Estimates, from a fitted model

ML-estimated microhardness of NdZn6 (space group Pm-3m) is 2.41 GPa at RT. Chapter 3 focuses on Ni3SnC2, with an ML-estimated hardness of 7.3 gigapascals.